Provenance: each value below was estimated by a machine-learned model emulating the named method, and none was calculated or measured. Some random noise has been added.

We report the ML-r2SCAN segregation energy per atom (most stable interface position minus a position inside the semiconductor) for the Be_Si substitutional defect at the buried interface of Au (fcc)-covered Si(111) (remark: an idealized interface) as -2.4 eV.
The ML-r2SCAN data give the relaxed adhesion energy (work per area to split the interface, minimized over which surface keeps the impurity) for Ti(0001) on Bi2O3(-101) (bismite structure) with B at a coverage of 0.87 ML between them (remark: not checked against measurements) as 3.3 J/m².
Q: What is the ML-HSE06 defect-pair binding energy (all species neutral, positive for attraction) for a defect pair in Si (Fd-3m) with one Na atom in an interstitial position next to Sn on the Si sublattice? A: 0.23 eV.
The ML-HSE06 value of the pairwise binding energy for Pt at an interstitial site in the first coordination shell of the Na_i defect in silicon (remark: all defects neutral) is 1.4 eV.
Note that the ML-r2SCAN relaxed work of adhesion for an interface holding F at an areal density of 5.0 nm^-2 between Ag(111) and scheelite-type CaMoO4(112) (remark: not checked against measurements) is 1.0 J/m².
Result for Te at a site normally held by C and an interstitial F atom on neighbouring sites in 4H-SiC, ML-HSE06 level, defect binding energy (pair and separate parts all uncharged, positive means bound): 2.8 eV.
Question: For a layer of Os(0001) on a substrate of PtCoO2(01-12) (delafossite structure) with 10.1 atoms/nm² of Cl sandwiched between them (remark: this method has passed no lab check, and failed one on pairs that react), what is the relaxed separation work in ML-r2SCAN+rVV10? Answer: 0.8 J/m².
Density functional theory with ML-r2SCAN+rVV10 puts the relaxed film-substrate work of separation for the Ga(010)/FeSi-type CoSi(001) stack with a sheet density of 1.1e15 F atoms per cm² between the layers (remark: this method has passed no lab check, and failed one on pairs that react) at about 1.4 J/m².
If ML-r2SCAN is used for an interface between amorphous Hf0.7Al0.3O1.59N0.18 and SiGe(001) containing interstitial Hf (remark: an idealized interface; a learned potential made the glass), the resulting segregation energy (energy change on moving the dopant from inside the semiconductor to its most stable interface site) is -4.5 eV.
Using ML-HSE06, we find that the binding energy (drop in energy from two distant neutral defects to one neutral pair) for a pair of adjacent defects in ZnO (P63mc) comprising the Mo interstitial and Bi occupying one Zn site is about 0.7 eV.
Checked the ML-r2SCAN segregation energy (final minus initial energy as the dopant leaves the semiconductor interior for the best interface site) for the Cl_i defect at the plane of contact between Rh2Si and Si(110) (remark: an idealized interface) and got about -3.2 eV.
Within ML-r2SCAN+rVV10, the relaxed work of separation (cost per unit area of detaching the film, with the impurity on the more favourable face) for the Sn(100)/MoO2(100) (tugarinovite structure) junction incorporating Si at an areal density of 7.3 nm^-2 (remark: this method has passed no lab check, and failed one on pairs that react) comes to 1.24 J/m2.
The ML-r2SCAN value of the interfacial segregation energy for substitutional Sb on the Si site at the interface of Si(111) with an overlayer of Ca (fcc) (remark: an idealized interface) is -0.9 eV.
With ML-HSE06, the pair dissociation energy (energy needed to split the neutral pair into isolated neutral defects) for a defect pair in θ-Al2O3 with Na at an interstitial site next to interstitial Li is 1.2 eV.
The ML-HSE06 association energy (energy released on pairing, with all species neutral) for a complex of one Ta atom in place of a host Si atom and an extra vanadium atom between lattice sites at nearest-neighbour separation in silicon is 1.73 eV.
Note on Ag(001) on HfGeO4(001) (scheelite structure) with 13.6 atoms of Cl per square nanometre where the two meet (remark: not checked against measurements): work of separation (relaxed separated slabs minus the joined interface, per unit area, with the impurity on its preferred side) with ML-r2SCAN is about 0.0 J/m².
